Calculated results with some random noise added

m-HfO2, Lu_Hf substitutional defect adjacent to Ba occupying one Hf site
functional: approximate HSE06
remark: the host may rearrange around Ba_Hf–Lu_Hf(-1)
ε(-1/-3) above the valence band maximum: 2.02 eV

C [Fd-3m], 1NN complex of Mg substituting for C with one C atom in an interstitial position
functional: approximate HSE06
remark: Mg_C–C_i(+2) has rearranged away from the named sites; Mg_C–C_i(+1) has rearranged away from the named sites
transition level above valence band (+2/+1): 2.54 eV

wurtzite GaN, complex of the C_N substitutional defect and Sc occupying one Ga site at nearest-neighbour separation
functional: approximate HSE06
position of the +3/0 level above the VBM: 0.13 eV

α-quartz SiO2, Al atom occupying a Si site next to an Al atom occupying a Si site
functional: approximate HSE06
0/-1 level relative to the VBM: 1.3 eV

SiGe, ordered as zinc blende (the real alloy is random), single H interstitial immediately neighbouring C at a site normally held by Si
functional: approximate HSE06
remark: C_Si–H_i(+1) can rearrange into a lower defect; C_Si–H_i can rearrange into a lower defect
location of ε(+1/0) above the valence band edge: 0.49 eV

beta-Ga2O3 [C2/m], C_O-Fe_Ga complex
functional: approximate HSE06
(+3/+1) level measured from the valence band maximum: 2.14 eV

wurtzite AlN, Mg replacing an Al atom beside a Ge atom occupying an Al site
functional: approximate HSE06
thermodynamic 0/-2 level above the valence band: 5.09 eV

zinc-blende GaAs [F-43m], nearest-neighbor pair of Si substituting for As and Ga substituting for As
functional: approximate HSE06
E(+1/0) − E_VBM: 0.01 eV

B3 AlAs, O_As-H_i pair
functional: approximate HSE06
transition level above valence band (+2/0): -0.13 eV

alpha-Al2O3 [R-3c], Ga on Al's site next to Ti on Al's site
functional: approximate HSE06
transition level above valence band (+1/0): 4.21 eV

4H-SiC, C vacancy immediately neighbouring O substituting for C
functional: approximate HSE06
0/-1 thermodynamic level (from VBM): 3.19 eV